ML estimates for materials that may not exist (not simulated directly).

With ML-r2SCAN meta-GGA, we obtain for the Zr5Si3–diamond (100) interface an interface energy of 3.7 J/m².
With ML-DD-RSH-CAM, we obtain for an aluminum dopant on a hafnium site (Al(Hf)) in hafnium oxysulfide (P2_13, cubic) (remark: further charges may be stable) a transition level above valence band (0/-1) of 0.7 eV.
With ML-HSE06 hybrid DFT, we obtain for CaY2AgAu2Al3 (P1, triclinic) an estimated band gap of 0.0 eV.
With ML-r2SCAN with HSE06 band edges, we obtain for a nitrogen dopant on an oxygen site (N(O)) in yttrium polyphosphate (P2_1/m, monoclinic) (remark: further charges may be stable) a transition level above valence band (0/-1) of 2.4 eV.
Calculations on the (211) surface of CuSiO3 (P4/mbm) (from the bulk band edges) with ML-HSE06 hybrid DFT yield an ionization energy of 8.2 eV.
Calculations on a missing sulfur atom (V(S)) in Ag2CdMg3Ga2S8 (P1, triclinic) (in the growth that favours it most) with ML-r2SCAN with HSE06 band edges (remark: further charges may be stable) yield a formation energy with Fermi level in mid gap of 2.4 eV.
With ML-HSE06 hybrid DFT, we obtain for Be3(SbO3)(SiO3)(OH) (P1, triclinic) an energy of formation of -2.3 eV/atom.
With ML-HSE06 hybrid DFT, we obtain for a magnesium dopant on an yttrium site (Mg(Y)) in YIn11N12 (Pmc2_1, orthorhombic) (remark: further charges may be stable) a transition level above valence band (0/-1) of 0.1 eV.
With ML-r2SCAN+rVV10, we obtain for amorphous Fe65Ba35 oxide (remark: a learned potential made the glass) a Young's modulus of 56 GPa.
Calculations on Cu2SiO4 (I41/a) with ML-r2SCAN meta-GGA yield an electronic permittivity of 4.7.
With ML-r2SCAN meta-GGA, we obtain for KTlLa4O4Te3 (Cmmm, orthorhombic) a bulk modulus of 42 GPa.
Calculations on Ti3Zn2N (P4_132, cubic) with ML-r2SCAN meta-GGA yield an energy of formation of -0.8 eV/atom.
With ML-r2SCAN meta-GGA, we obtain for a-ZrO2 covered by Sn3Pb (remark: a learned potential made the glass; this method failed a lab check) an effective work function of 4.2 eV.
Calculations on Mo5Si3 (101) with a Cd (0001) overlayer with ML-r2SCAN+rVV10 (remark: this method failed a lab check) yield a work of separation of 2.0 J/m².
Calculations on CaCdHgO3 (P21) with ML-r2SCAN meta-GGA yield a static permittivity of 9.
With ML-r2SCAN meta-GGA, we obtain for Li5SiP3 (Cc, monoclinic) a shear modulus of 35 GPa.
With ML-r2SCAN meta-GGA, we obtain for crystalline Zn3AlN4 on amorphous Al2O3 (remark: a learned potential made the glass; this method failed a lab check) an effective work function of 4.1 eV.
Calculations on the VPd2–BeTe (001) interface with ML-r2SCAN meta-GGA yield an interface energy of 0.7 J/m².
With ML-r2SCAN meta-GGA, we obtain for Y2Mg2AsS (P31m) a bulk modulus of 61 GPa.
Calculations on UCdAsN (P4/nmm, tetragonal) with ML-HSE06 hybrid DFT yield an estimated band gap of 0.4 eV.
Calculations on cation-ordered rock-salt Li3NbO4 (100) contacted by monoclinic MoO2 (10-1) with ML-r2SCAN+rVV10 with HSE06 band edges (remark: this method failed a lab check) yield an electron barrier of 2.7 eV.
With ML-r2SCAN meta-GGA, we obtain for the (210) face of SiGeP3Ir (Pnma, orthorhombic) a work function of 5.0 eV.
Calculations on hydrogen in an interstitial position (H(i)) in Bi4SiSe7 (P-3m1, trigonal) with an ML model of the study of a defect (r2SCAN+rVV10, against HSE06's band edges) (remark: further charges may be stable) yield a defect's formation energy in mid-gap, under the growth that favours it of 0.8 eV.
Calculations on VSi-ended V3Si (001) with a Rh (001) overlayer with ML-r2SCAN+rVV10 (remark: this method failed a lab check) yield a work of separation of 5.7 J/m².
With ML-r2SCAN+rVV10, we obtain for a-(ZrO2)0.736(BaO)0.228(Al2O3)0.036 (remark: a learned potential made the glass) a density of 5.2 g/cm³.
With ML-r2SCAN meta-GGA, we obtain for LuAuZn (F-43m, cubic) an estimated band gap of 0.0 eV.
Calculations on CdZn3CrON4 (P1, triclinic) with ML-r2SCAN+rVV10 yield a shear modulus of 52 GPa.
Calculations on the ScNi2Ga–GaP (110) interface with ML-r2SCAN with HSE06 band edges (remark: this method failed a lab check) yield an electron barrier of 1.0 eV.
With ML-HSE06 hybrid DFT, we obtain for Sn6Al (P2_1, monoclinic) an estimated band gap of 0.1 eV.
With ML-r2SCAN+rVV10, we obtain for the cubic C (110)/cubic CsF (100) interface (remark: this method failed a lab check) a work of separation of 0.3 J/m².
Calculations on ScAgOTe (P4/nmm, tetragonal) with ML-r2SCAN meta-GGA yield an energy of formation of -1.9 eV/atom.
With ML-r2SCAN+rVV10, we obtain for bilayer FeSbS4 (remark: this method failed a lab check) a work of separation of 0.29 J/m².